Estimated by a model fitted to DFT

HfO2 (Pca21), La on Hf's site next to Nb on Hf's site
functional: ML-HSE06
remark: shallow levels aren't counted
(4-/3-) CTL above the VBM: 5.86 eV

h-BN (P6_3/mmc), complex of Na at the B position and a vacancy on the N sublattice (NaB–VN)
functional: ML-HSE06
remark: shallow levels aren't counted
(2-/-) CTL above the VBM: 5.44 eV

alpha-quartz SiO2 (P3_221), complex of As at the Si position and B at the Si position (AsSi–BSi)
functional: ML-estimated HSE06
remark: shallow levels aren't counted
(0/+) CTL above the VBM: 0.73 eV

3C-SiC (F-43m), complex of B at the C position and Pt at the Si position (BC–PtSi)
functional: ML-estimated HSE06
remark: shallow levels aren't counted
(0/+) CTL above the VBM: 0.67 eV